These calculated values have been blurred a little, so none is exact

| Crystal | Space group | System | Functional | Remark | Result |
|---|---|---|---|---|---|
| diamond cubic Si | Fd-3m | Fe-Al pair (Fe_i–Al_Si) | approximate HSE06 hybrid DFT | - | E_b (E_F = E_v + E_g/2, isolated defects minus complex) 0.48 eV |
| alpha-Al2O3 | R-3c | Ca-C pair (Ca_Al–C_Al) | approximate HSE06 hybrid DFT | C_Al–Ca_Al(-6) can rearrange into a lower defect; C_Al–Ca_Al(-6) has rearranged away from the named sites; the host may rearrange around C_Al–Ca_Al(-6); C_Al–Ca_Al(-6) may not be converged; the host may rearrange around C_Al(-3) | E_b (n-type limit, E_F = E_c, isolated defects minus complex) 0.55 eV |
| hafnium zirconium oxide HfZrO4 | Pc | Sr-N pair (Sr_Hf–N_O), an ordered alloy | approximate HSE06 hybrid DFT | - | transition level ε(-1/-3) measured from the VBM 2.27 eV |
| SiC | P63mc | interstitial Fe diffusion, 4H, neutral, unpaired electrons: 2 | approximate HSE06 hybrid DFT | - | E_m in the (0 0 1) plane 1.91 eV |